A fitted model's guesses for materials that may not exist.

ML-HSE06 with spin-orbit coupling where it matters, over all directions run on Rb3SiS3 (C2/m) finished: CBM effective mass = 0.58 m_0
ML-r2SCAN+rVV10 run on orthorhombic NaLiNbI3Br2 (Pbca) finished: CBM effective mass = 5.4 m_0
ML-r2SCAN+rVV10 run on orthorhombic SrSiAg2Se3S (I222) finished: CBM effective mass = 0.236 m_0
ML-r²SCAN run on Cu2ZnSnS4 (I-42m) finished: CBM effective mass = 0.135 m_0
ML-r2SCAN+rVV10 run on C2H5LiO2 (Pbca) finished: CBM effective mass = 2.60 m_0
ML-r2SCAN+rVV10 run on tetragonal Cd4PS2Cl (I-4) finished: CBM effective mass = 0.176 m_0
ML-r2SCAN+rVV10 run on rhombohedral BaInSn2AuCl10 (R3m) finished: CBM effective mass = 0.93 m_0
ML-r2SCAN+rVV10 run on monoclinic RbNaHfTe3 (C2/c) finished: CBM effective mass = 0.94 m_0
ML-r2SCAN+rVV10 run on orthorhombic Fr2Be3S4 (Ibam) finished: CBM effective mass = 0.47 m_0
ML-r2SCAN+rVV10 run on orthorhombic K8AuI3Br4 (Fmm2) finished: CBM effective mass = 0.89 m_0
ML-HSE06 with spin-orbit coupling where it matters, over all directions run on Ac3AlO6 (Cmc21) finished: CBM effective mass = 0.43 m_0
ML-r2SCAN+rVV10 run on Li2GeIBr3 (I4mm) finished: CBM effective mass = 0.28 m_0